Machine-learning estimates, not calculations

β-CdUO4(010) deposited on hexagonal cadmium sulfide (11-20) was studied in estimated r²SCAN+rVV10, where its W_sep equals 0.48 J/m^2. Pm-3m SrMg(110) on Pbcn FeAl3Si2(001) was studied in estimated r²SCAN+rVV10, where its W_sep equals 2.13 J/m^2. Heusler Co2FeSi(110) deposited on NaTl-type LiGa(110) was studied in estimated r²SCAN+rVV10, where its W_sep equals 2.65 J/m^2. cubic AuZn(100) deposited on zircon-type calcium chromate (100) was studied in estimated r²SCAN+rVV10 (remark: this method failed a lab check: work of separation), where its W_sep equals 1.1 J/m^2.